| formula | space group | theory | result |
|---|---|---|---|
| C$_{10}$H$_4$O$_4$Pb | C2/m | ML-DFT-r2SCAN | electronic permittivity by r2SCAN 3.6 |
| Sr$_7$Cr$_3$H$_4$O$_{18}$ | P2$_1$ | ML-HSE06, on the structure from r2SCAN | electronic permittivity in HSE06 3.1 |
| Ca$_3$Zr$_2$O$_7$ | P-6c2 | ML-DFT-r2SCAN | electronic permittivity 3.9 |
| SrAl$_2$(PO$_4$)$_2$F$_2$ | P2$_1$2$_1$2$_1$ | ML-DFT-HSE06 | electronic permittivity 2.5 |
| Ca$_2$Pd(AsO$_4$)$_2$ | C2/m | ML-DFT-HSE06 | electronic permittivity 3.1 |
| ZnGeTeO$_6$ | P-31c | ML-r2SCAN+U and HSE06 | electronic permittivity 3.7 |
| Au$_2$InGaS$_4$ | I-4 | ML-DFT-r2SCAN | electronic permittivity by r2SCAN 9 |
| NaAl$_2$PSe$_2$ | I-4m2 | ML-r2SCAN and r2SCAN+rVV10 | electronic permittivity 5.2 |